Predictions of a model fitted to DFT for known or invented materials (not calculations)

Formula  Symmetry  System  Theory  Remark  Result
CaAlC3  #47  -  ML-r2SCAN meta-GGA  -  volume per atom 13.1 A^3/atom
P63/mmc Ti(0001) on Pm-3m RuAl(110)  -  -  ML-r²SCAN+rVV10  -  contact potential difference -0.13 eV
La2Au3Rh2  #63  -  ML-r2SCAN meta-GGA  -  smallest eigenvalue of the unscreened plasma frequency tensor 2.25 eV
Ge3TeSe2  #156  neutral selenium vacancy  ML-r²SCAN+rVV10  -  vacancy-induced change in total magnetic moment 0.002 μ_B
MgV2ZnCuO8  #8  -  ML-r²SCAN+U  -  elastic modulus c44 44.2 GPa
AgCoSF2  P4/mmm  -  ML-r2SCAN meta-GGA  -  volume per atom 14.1 A^3/atom
V2C(110) [Pbcn] covered by Y2BiO2(001) [I4/mmm]  -  -  ML-r²SCAN+rVV10  -  contact potential difference 0.77 eV
MnCuTeO6  #163  -  ML-r²SCAN+U  -  predicted band-gap energy (incl. SOC) 0.02 eV
Ni3As  #194  -  ML-r2SCAN meta-GGA  -  imaginary part of the interband dielectric function at 5 eV 8.08
La6Ge2VS14  #143  -  ML-r2SCAN meta-GGA  -  elastic modulus c33 101 GPa
Ta4Ti8Cu3PdO24  #147  -  ML-r²SCAN+rVV10  -  net spin moment 0.007 μB/atom
ZnPO3F(10-1) surface  #2  from the bulk band edges  ML-r2SCAN meta-GGA  -  electron affinity χ 3.57 eV
Ca3Ga2Pt4O14  C2  -  ML-r²SCAN shifted to the HSE06 gap  -  Abbe no. 21.2
Ba6CoAg3PdPt4  P21/m  -  ML-r2SCAN meta-GGA  -  elastic modulus c33 63 GPa
GdCu2AlCr8S16  P-4m2  -  ML-r²SCAN+rVV10  -  predicted minimum direct band gap 0.78 eV
SrInBi  Pnma  -  ML-r²SCAN+rVV10  -  E 34.0 GPa
CaMgH4  Cmc21  -  ML-r2SCAN meta-GGA  -  elastic modulus c44 25.3 GPa
Cd3Mn2Te5  #19  -  ML-r²SCAN shifted to the HSE06 gap with spin–orbit coupling  -  direct optical absorption onset E_onset at 1 μm⁻¹ 2.04 eV
Mg3AuSn  #51  -  ML-r2SCAN meta-GGA  -  formation energy with SOC -0.32 eV atom⁻¹
Mn4Nb3Cr2O18  P-3m1  -  ML-r²SCAN+U  -  predicted band-gap energy (incl. SOC) 0.45 eV
Sc2AlAs  #11  -  ML-r2SCAN meta-GGA  -  calculated density 3.99 g/cm³
Hf0.49Al0.29Nb0.22O1.96 glass  -  -  ML-r²SCAN+rVV10  a learned potential made the glass  mean coordination of the cations 5.81
Na2SrCl4  #55  -  ML-r2SCAN meta-GGA  -  polaron binding energy for electrons 105 meV
TiSe2(0001) [P-3m1] on CaS(100) [Fm-3m]  -  -  ML-r²SCAN+rVV10 with HSE06 band edges  this method failed a lab check  p-type barrier height 0.48 eV